spinel MgY₂Se₄, Br atom occupying a Se lattice site by ML-r2SCAN+rVV10 with HSE06 band edges (remark: further charges may be stable) => ε(+/0) − Ev 2.1 eV
CrAlNiO₄ [P4₁22, No. 91], at 300 K by ML-r2SCAN+U => κ_lat without phonon-isotope scattering 41 W/m-K
a-Sr₀.₆Si₀.₄O₁.₀₂N₀.₂₅/4H-SiC stack by ML-r2SCAN with hybrid band edges (remark: a learned potential made the glass; this method failed a lab check) => conduction band offset of Sr₀.₆Si₀.₄O₁.₀₂N₀.₂₅ with respect to 4H-SiC 0.7 eV
Li₂S [P4₃2₁2, No. 96], at 300 K by ML-DFT (r2SCAN) => κ_lat without phonon-isotope scattering 5 W/m-K
ordered Nb₀.₇₅Ta₀.₂₅ [Pm3̄n, No. 223], (110) surface plane by ML-r2SCAN+rVV10 => E_vac − EF 4.0 eV
Al₅Rh₂Ba [Immm, No. 71] by ML-DFT (r2SCAN) => free-carrier plasma frequency 4.5 eV
Zr [P6₃/mmc, No. 194], dilute Zn dopant by ML-DFT (r2SCAN) => impurity solution energy relative to its pure element -0.1 eV
NbIClF [Pbcn, No. 60], at 300 K by ML-r2SCAN+U => κ_lat without phonon-isotope scattering 5 W/m-K
SnCaGeSbAs [P4₂, No. 77], temperature: 300 by ML-DFT (r2SCAN) => isotope-pure κph at room temperature, averaged over directions (BTE, r2SCAN) 0.9 W/m-K
VGaO₄ [P4₂/nmc, No. 137], (001) surface plane by ML-DFT (r2SCAN) => surface energy per unit area 0.5 J m⁻²
ScPd3 on ZnTe(001) by ML-DFT (r2SCAN) => interfacial energy per unit area (γ_int) 0.4 J m⁻²
Er3Si5 on diamond(111) by ML-r2SCAN with HSE06 band edges (remark: this method failed a lab check; 4f levels left out) => n-type Schottky barrier height 4.2 eV